Machine-learning estimates for known or invented materials (not first-principles results):

We ran ML-r²SCAN+rVV10 on 94.7MgO-3.2B2O3-2.1P2O5 glass (mol%) (remark: a learned potential made the glass) and found that its tensile modulus is 119 GPa.

When amorphous Fe62W15Hf12P11 is calculated with ML-DFT-r2SCAN (remark: a learned potential made the glass; the modulus is about 15% above a fully relaxed glass's), the tensile modulus is 150 GPa.

We ran ML-r²SCAN+rVV10 on 93.6HfO2-6.4Al2O3 glass (mol%) (remark: a learned potential made the glass) and found that its tensile modulus is 153 GPa.

When amorphous Si73Fe27 oxynitride with 95% N is calculated with ML-r²SCAN+rVV10 (remark: a learned potential made the glass), the tensile modulus is 217 GPa.

When amorphous Si93Zr7 oxynitride with 48% N is calculated with ML-r²SCAN+rVV10 (remark: a learned potential made the glass), the tensile modulus is 155 GPa.

When Ge39Ga10Te51 glass is calculated with ML-r²SCAN+rVV10 (remark: a learned potential made the glass), the tensile modulus is 30.3 GPa.

We ran ML-r²SCAN+rVV10 on amorphous Ta64Ti16Nb13La7 oxide (remark: a learned potential made the glass) and found that its tensile modulus is 90 GPa.

When amorphous Al52Mg32Si16 is calculated with ML-DFT-r2SCAN (remark: a learned potential made the glass; the modulus is about 15% above a fully relaxed glass's), the tensile modulus is 70 GPa.

We ran ML-r²SCAN+rVV10 on amorphous Sb39Ge13Se48 (remark: a learned potential made the glass) and found that its tensile modulus is 22.5 GPa.

When 39GeO2-29HfO2-27TiO2-5WO3 glass (mol%) is calculated with ML-r²SCAN+rVV10 (remark: a learned potential made the glass), the tensile modulus is 86 GPa.

When 42.5In2O3-34.5Ga2O3-23WO3 glass (mol%) is calculated with ML-r²SCAN+rVV10 (remark: a learned potential made the glass), the tensile modulus is 98 GPa.

When Al0.62Zr0.38O0.505N0.79 glass is calculated with ML-r²SCAN+rVV10 (remark: a learned potential made the glass), the tensile modulus is 169 GPa.

When amorphous Zr53Ca35P12 oxide is calculated with ML-r²SCAN+rVV10 (remark: a learned potential made the glass), the tensile modulus is 97 GPa.

We ran ML-r²SCAN+rVV10 on As52Te48 glass (remark: a learned potential made the glass) and found that its tensile modulus is 20.3 GPa.

When C77Zr23 glass is calculated with ML-DFT-r2SCAN (remark: a learned potential made the glass; the modulus is about 15% above a fully relaxed glass's), the tensile modulus is 164 GPa.

When amorphous S39Ge6Se55 is calculated with ML-r²SCAN+rVV10 (remark: a learned potential made the glass), the tensile modulus is 10.7 GPa.

We ran ML-r²SCAN+rVV10 on 24.2B2O3-43.5SiO2-17.4ZnO-14.9CaO glass (mol%) (remark: a learned potential made the glass) and found that its tensile modulus is 53 GPa.

When glassy Si38Fe49Nb13 is calculated with ML-DFT-r2SCAN (remark: a learned potential made the glass; the modulus is about 15% above a fully relaxed glass's), the tensile modulus is 169 GPa.

We ran ML-r²SCAN+rVV10 on 60.6Al2O3-11.9B2O3-11Sc2O3-16.5SiO2 glass (mol%) (remark: a learned potential made the glass) and found that its tensile modulus is 127 GPa.

When glassy Ta62Zr30Si8 is calculated with ML-DFT-r2SCAN (remark: a learned potential made the glass; the modulus is about 15% above a fully relaxed glass's), the tensile modulus is 115 GPa.

We ran ML-DFT-r2SCAN on amorphous Co69Ta15Sb11P5 (remark: a learned potential made the glass; the modulus is about 15% above a fully relaxed glass's) and found that its tensile modulus is 143 GPa.

When Ba31.7Al9.7Si4.6O51.3N2.7 glass is calculated with ML-r²SCAN+rVV10 (remark: a learned potential made the glass), the tensile modulus is 49.6 GPa.

We ran ML-r²SCAN+rVV10 on Ga20Se80 glass (remark: a learned potential made the glass) and found that its tensile modulus is 18.4 GPa.

When Ti4Si63Sb33 glass is calculated with ML-r²SCAN+rVV10 (remark: a learned potential made the glass), the tensile modulus is 64 GPa.

When 52.9HfO2-25.7Y2O3-21.3Ta2O5 glass (mol%) is calculated with ML-r²SCAN+rVV10 (remark: a learned potential made the glass), the tensile modulus is 122 GPa.

We ran ML-r²SCAN+rVV10 on amorphous Ta71Hf23Ba6 oxide (remark: a learned potential made the glass) and found that its tensile modulus is 96 GPa.

We ran ML-r²SCAN+rVV10 on Ta53N45O2 glass (ρ = 2.488 g/cm³) (remark: a learned potential made the glass) and found that its tensile modulus is 261 GPa.

When C43B23N28Ta6 glass (ρ = 2.542 g/cm³) is calculated with ML-r²SCAN+rVV10 (remark: a learned potential made the glass), the tensile modulus is 288 GPa.

When amorphous Hf60Ta17Te16Zr7 oxide is calculated with ML-r²SCAN+rVV10 (remark: a learned potential made the glass), the tensile modulus is 113 GPa.

We ran ML-r²SCAN+rVV10 on Si41Ge32S27 glass (remark: a learned potential made the glass) and found that its tensile modulus is 71 GPa.

We ran ML-r²SCAN+rVV10 on amorphous Zn67Si33 oxide (remark: a learned potential made the glass) and found that its tensile modulus is 81 GPa.

We ran ML-r²SCAN+rVV10 on Ge40P18Se28Te14 glass (remark: a learned potential made the glass) and found that its tensile modulus is 31.2 GPa.